The numbers that follow are not calculations or measurements: all are machine-learned estimates of what the specified method would give. Some random noise has been added.

The entry for the interface between W(110) and Pd2Si(10-11) (Fe2P structure) containing 11.7 atoms of C per square nanometre (remark: this method has passed no lab check, and failed one on pairs that react) records the estimated r2SCAN+rVV10 relaxed interfacial work of separation as 2.3 J/m2.
The segregation energy per dopant atom obtained with estimated r2SCAN for the LaIr2 (relaxed from COD 2310884)/Si(110) heterointerface hosting the Al-on-Si substitution (remark: an idealized interface) is -1.34 eV.
Based on estimated HSE06, the binding energy (neutral pair relative to its separate neutral parts, positive if bound) for the O interstitial in the first coordination shell of the Y_Ga substitutional defect in wurtzite GaN is estimated at 1.02 eV.
Question: For one Cu atom in place of a host Sn atom paired with Fe at an interstitial site at nearest-neighbour distance in SnO2, what is the pair binding energy (energy of the isolated neutral defects minus that of the neutral pair) in estimated HSE06? Answer: 3.68 eV.
Checked the estimated r2SCAN interface segregation energy for the Ta_i defect at the plane of contact between Ta5Si3 and Si(111) (remark: an idealized interface) and got -2.4 eV.
